Surrogate-model predictions

| Formula | Functional | Remark | Result |
|---|---|---|---|
| Pm-3m HfIr3(111) on P63/mmc Zr3Al3C5(0001) | ML-predicted r²SCAN+rVV10 | - | work per unit area to separate the interface into two free surfaces 4.01 J m-2 |
| Sr4As2O(001)/MgIn2S4(100) interface | ML-predicted r²SCAN+rVV10 | - | work per unit area to separate the interface into two free surfaces 0.85 J m-2 |
| VTc(110)/Xe(100) interface | ML-predicted r²SCAN+rVV10 | this method failed a lab check: work of separation | work per unit area to separate the interface into two free surfaces 0.28 J m-2 |
| InGaP2(100) [zincblende (110)]/LaGaO3(100) interface | ML-predicted r²SCAN+rVV10 | - | work per unit area to separate the interface into two free surfaces 1.43 J m-2 |
| SnO2(100)/HfSe3(001) interface | ML-predicted r²SCAN+rVV10 | - | work per unit area to separate the interface into two free surfaces 0.28 J m-2 |
| ScB2(10-11)/Te2O5(100) interface | ML-predicted r²SCAN+rVV10 | this method failed a lab check: work of separation | work per unit area to separate the interface into two free surfaces 4.62 J m-2 |
| TiTc(111)/Mo(100) interface | ML-predicted r²SCAN+rVV10 | - | work per unit area to separate the interface into two free surfaces 5.65 J m-2 |
| TmTl(111)/MnPS3(001) interface | ML-predicted r²SCAN+rVV10 | this method failed a lab check: work of separation | work per unit area to separate the interface into two free surfaces 1.43 J m-2 |
| AuZn(100)/As2Te3(001) interface | ML-predicted r²SCAN+rVV10 | this method failed a lab check: work of separation | work per unit area to separate the interface into two free surfaces 1.16 J m-2 |
| SmRh(111)/Ti(10-10) interface | ML-predicted r²SCAN+rVV10 | - | work per unit area to separate the interface into two free surfaces 4.18 J m-2 |
| RbDyO2(0001)/SrMoO4(101) interface | ML-predicted r²SCAN+rVV10 | - | work per unit area to separate the interface into two free surfaces 0.53 J m-2 |
| Ce(001) bonded to C49-structured HfSi2(101) | ML-predicted r²SCAN+rVV10 | this method has passed no lab check, and failed one on pairs that react | reversible work per unit area to separate the interface into two free surfaces 2.92 J m-2 |
| Pd2Ge(10-10)/In2S3(001) interface | ML-predicted r²SCAN+rVV10 | this method failed a lab check: work of separation | work per unit area to separate the interface into two free surfaces 1.03 J m-2 |
| C2/m NiPS3(001) on R-3c InF3(01-12) | ML-predicted r²SCAN+rVV10 | - | work per unit area to separate the interface into two free surfaces 0.38 J m-2 |
| NaHoS2(0001)/Sb2TeSe2(0001) interface | ML-predicted r²SCAN+rVV10 | - | work per unit area to separate the interface into two free surfaces 0.3 J m-2 |
| Mo(100)/Mo2B(101) interface | ML-predicted r²SCAN+rVV10 | - | work per unit area to separate the interface into two free surfaces 5.59 J m-2 |
| PdCoO2(0001)/Cs2ZrCl6(110) interface | ML-predicted r²SCAN+rVV10 | this method failed a lab check: work of separation | work per unit area to separate the interface into two free surfaces 0.77 J m-2 |
| Nb(100)/TaGe2(10-11) interface | ML-predicted r²SCAN+rVV10 | - | work per unit area to separate the interface into two free surfaces 3.85 J m-2 |
| MgSiAs2(110)/Bi2GeO5(110) interface | ML-predicted r²SCAN+rVV10 | - | work per unit area to separate the interface into two free surfaces 1.7 J m-2 |
| YbPd(110)/Zn2SnO4(010) [spinel (110)] interface | ML-predicted r²SCAN+rVV10 | this method failed a lab check: work of separation | work per unit area to separate the interface into two free surfaces 3.19 J m-2 |
| GaAs(111)B/CeO2(111) interface | ML-predicted r²SCAN+rVV10 | - | work per unit area to separate the interface into two free surfaces 0.97 J m-2 |
| NdCd(100)/BeS(100) interface | ML-predicted r²SCAN+rVV10 | this method failed a lab check: work of separation | work per unit area to separate the interface into two free surfaces 2.01 J m-2 |
| R-3c LaCuO3(01-12) on I4/mmm TaNi2(112) | ML-predicted r²SCAN+rVV10 | - | work per unit area to separate the interface into two free surfaces 6.15 J m-2 |
| LaPd3(110)/Gd2Ti2O7(110) interface | ML-predicted r²SCAN+rVV10 | this method failed a lab check: work of separation | work per unit area to separate the interface into two free surfaces 1.38 J m-2 |
| Co(0001) bonded to α-MoB-structured WB(110) | ML-predicted r²SCAN+rVV10 | this method has passed no lab check, and failed one on pairs that react | reversible work per unit area to separate the interface into two free surfaces 4.27 J m-2 |
| GeS(100)/wurtzite CuI(10-10) interface | ML-predicted r²SCAN+rVV10 | - | work per unit area to separate the interface into two free surfaces 0.4 J m-2 |
| I-4 ZnAl2Te4(100) on Ima2 Ba2In2O5(100) | ML-predicted r²SCAN+rVV10 | - | work per unit area to separate the interface into two free surfaces 1.54 J m-2 |
| VRh3(100)/HoTl(111) interface | ML-predicted r²SCAN+rVV10 | - | work per unit area to separate the interface into two free surfaces 3.72 J m-2 |
| CuS(0001)/LuMg(100) interface | ML-predicted r²SCAN+rVV10 | - | work per unit area to separate the interface into two free surfaces 4.79 J m-2 |
| Os(0001) bonded to Ti-terminated 211 MAX-structured Ti2AlC(0001) | ML-predicted r²SCAN+rVV10 | this method has passed no lab check, and failed one on pairs that react | reversible work per unit area to separate the interface into two free surfaces 5.77 J m-2 |
| W(110) bonded to Ga2O3(11−20) (corundum type) | ML-predicted r²SCAN+rVV10 | this method failed a lab check: a work of adhesion's change between two substrates | reversible work per unit area to separate the interface into two free surfaces 2.59 J m-2 |
| Th(110)/CdBr2(0001) interface | ML-predicted r²SCAN+rVV10 | this method failed a lab check: work of separation | work per unit area to separate the interface into two free surfaces 1.35 J m-2 |